Compound & Space group & Case & Functional & Remark & Result \\
\hline
melt-quenched amorphous In$_{50}$Ag$_{28}$Ge$_{22}$ (at.%) & - & - & ML-r²SCAN+rVV10 & a learned potential made the glass & mass per unit volume 7.23 g cm⁻³ \\
CaGa$_2$H$_2$ & P$\bar{3}$m1 & (0001) facet & ML-DFT-r2SCAN & - & vacuum work function 1.83 eV \\
ZnTe(110) [F$\bar{4}$3m] grown on Rb$_2$SnCl$_6$(110) [Fm$\bar{3}$m] & - & - & ML-r²SCAN+rVV10 & this method failed a lab check & work of separation 0.20 J m-2 \\
bismuth in nickel at 800 K & - & - & ML-DFT-r2SCAN & - & ΔG$_{seg}$ (bulk → GB) -1.14 eV \\
BeZnS$_2$ & Pna2$_1$ & In$_{\mathrm{Be}}$ & ML-DFT-HSE06 & further charges may be stable & trap level E$_t$ − E$_v$ (0/1+) 3.47 eV \\
Ba$_2$Ag$_3$BiSb$_4$ & P$\bar{4}$m2 & - & ML-r²SCAN+rVV10 & - & Drude plasma frequency 4.30 eV \\
RuReO$_6$ & R$\bar{3}$ & - & ML-HSE06+SOC & - & electron band mass 0.49 mₑ \\
Ho & P6/mmm & dilute Ir solute & ML-DFT-r2SCAN & - & solution enthalpy referenced to the pure solute element -1.12 eV \\
Mg3(PO4)2 & R-3m & - & ML-r²SCAN+rVV10 & - & G 78 GPa \\
Rh$_3$Pd$_2$ & R$\bar{3}$m & (10$\bar{1}$7) facet & ML-RPBE & - & DFT (RPBE) adsorption energy for O* 0.63 eV \\
Ba4SbAsO & I4mm & at 300 K & ML-DFT-r2SCAN & - & lattice thermal conductivity κ$_l$ in the absence of isotopic disorder 0.99 W m⁻¹ K⁻¹ \\
K2CuAsSe4 & Fddd & (101) surface & ML-r²SCAN+rVV10 & - & E$_{surf}$ 0.25 J m-2 \\
AlIr2O6 & P42/mnm & (110) surface & ML-DFT-r2SCAN & - & vacuum work function 6.39 eV \\
SrCuScSe2S & Cmcm & Mg on Cu's site & ML-r²SCAN with HSE06 band edges & further charges may be stable & trap level E$_t$ − E$_v$ (0/1+) 1.58 eV \\
Ca0.5Pb0.5HfO3/Ba0.5Sr0.5GeO3 on LaAlO3(001) & - & - & an ML model of a dielectric-dependent hybrid+SOC & this method failed a lab check & E$_c$(Ba$_{0.5}$Sr$_{0.5}$GeO$_3$) - E$_c$(Ca$_{0.5}$Pb$_{0.5}$HfO$_3$) -3.17 eV \\
In$_2$AsP(110) contacted by Nb$_3$Ga & - & - & ML-r²SCAN with HSE06 band edges & this method failed a lab check & n-type barrier height -0.08 eV \\
NiOs4P & F-43m & - & ML-DFT-r2SCAN & - & bulk modulus K 324 GPa \\
Mg(NO$_3$)$_2$ (magnesium nitrate) & Pa$\bar{3}$ & - & ML-DFT-r2SCAN & without LO-TO splitting & highest-frequency Γ mode without LO–TO splitting 1499 cm-1 \\
Pb$_6$MoO$_6$(BO$_3$)$_2$ & Cmcm & - & ML-r²SCAN+rVV10 & - & electron band mass 1.01 mₑ \\
C$_4$H$_8$CaBr$_2$O$_6$ & C2/c & - & ML-r²SCAN+U+rVV10 & - & electron band mass 4.8 mₑ \\
a-SiO$_2$/(Sr,Nb)O$_x$/a-HfO$_2$ (Sr:Nb = 50:50 in the interlayer) & - & - & ML-DFT-r2SCAN & a learned potential made the glass; this method failed a lab check; the HfO2 is largely crystalline & ΔV$_{th}$ -0.661 V \\
HfSiS/monolayer MoSSe (S side down) & - & - & ML-r²SCAN+rVV10 with HSE06 band edges & this method failed a lab check & n-type barrier height 0.48 eV \\
crystalline Hf$_3$AlC$_4$/a-ZrO$_2$ gate stack, with 7 O/nm² at the interface & - & - & ML-DFT-r2SCAN & a learned potential made the glass & work per unit area to separate the interface without relaxation 3.06 J m-2 \\
TaRuTe$_2$ (2L) & - & - & ML-r²SCAN+rVV10 & this method failed a lab check & work of separation 0.383 J m-2 \\
Mg$_3$Te$_2$ (2L) & - & - & ML-r²SCAN+rVV10 & this method failed a lab check & work of separation 0.283 J m-2 \\
monolayer BiOCl on AuAl2(111) & - & - & ML-r²SCAN+rVV10 with HSE06 band edges & this method failed a lab check & n-type barrier height -0.37 eV \\
Ra4CaHf5O15 & R-3m & (11-20) surface & ML-DFT-r2SCAN & - & E$_{surf}$ 1.37 J m-2 \\
glassy Si$_{36}$Se$_{64}$ (at.%) & - & - & ML-r²SCAN+rVV10 & a learned potential made the glass & mass per unit volume 3.20 g cm⁻³ \\
KTlInAlTe$_4$ & P4/nbm & - & ML-r²SCAN+rVV10 & - & bulk modulus K 24.9 GPa \\
Cu$_2$CdGeTe$_2$Se$_2$ & Fmm2 & H$_{\mathrm{i}}$ & ML-DFT-HSE06 & further charges may be stable & trap level E$_t$ − E$_v$ (0/1+) 0.60 eV \\
β-Ga$_2$O$_3$(001) contacted by NiSi$_2$ & - & - & ML-DFT-r2SCAN & - & interface energy per unit area 0.82 J m-2 \\
ReMnGe$_2$ & P2$_1$/m & pair of Re_Ge and Ge_Re antisite defects, charge: 0 & ML-DFT-r2SCAN & - & swap energy ΔE$_{swap}$ for two nearby atoms 2.34 eV \\